Properties predicted by machine learning for real and hypothetical materials (not simulated directly):

- Na2CaGeO4 (space group Pmn21): ML-r²SCAN shifted to the HSE06 gap ideal solar cell efficiency for a 0.5 μm thick absorber with direct absorption only 0.0 %
- SrV4O8 (space group Cm): ML-r²SCAN+U shifted to the HSE06 gap ideal solar cell efficiency for a 0.5 μm thick absorber with direct absorption only 29.2 %
- C10H8I2Cl2CuN2 (space group P21/c): ML-r²SCAN+rVV10 shifted to the HSE06 gap ideal solar cell efficiency for a 0.5 μm thick absorber with direct absorption only 2.6 %
- Rb3SrPbI7 (space group R3): ML-r²SCAN+rVV10 shifted to the HSE06 gap ideal solar cell efficiency for a 0.5 μm thick absorber with direct absorption only 0.1 %
- Pb6MoO6(BO3)2 (space group Cmcm): ML-r²SCAN+rVV10 shifted to the HSE06 gap ideal solar cell efficiency for a 0.5 μm thick absorber with direct absorption only 1.2 %
- Ba3ZrO5 (space group P-4n2): ML-r²SCAN shifted to the HSE06 gap ideal solar cell efficiency for a 0.5 μm thick absorber with direct absorption only 0.0 %
- Zr2TiO6 (space group Pc): ML-r²SCAN shifted to the HSE06 gap ideal solar cell efficiency for a 0.5 μm thick absorber with direct absorption only 0.0 %
- Co2Sn2O7 (space group Fd-3m): ML-r²SCAN shifted to the HSE06 gap ideal solar cell efficiency for a 0.5 μm thick absorber with direct absorption only 8.1 %
- Gd4ZnSnSe7S6 (space group Pmn21): ML-r²SCAN+rVV10 shifted to the HSE06 gap ideal solar cell efficiency for a 0.5 μm thick absorber with direct absorption only 18.2 %
- RbCdBe3F9 (space group P-6c2): ML-r²SCAN shifted to the HSE06 gap ideal solar cell efficiency for a 0.5 μm thick absorber with direct absorption only 0.0 %
- ZnAlPSe (space group Pca21): ML-r²SCAN+rVV10 shifted to the HSE06 gap ideal solar cell efficiency for a 0.5 μm thick absorber with direct absorption only 1.9 %
- SrZrMoN4 (space group P21/m): ML-r²SCAN shifted to the HSE06 gap ideal solar cell efficiency for a 0.5 μm thick absorber with direct absorption only 4.7 %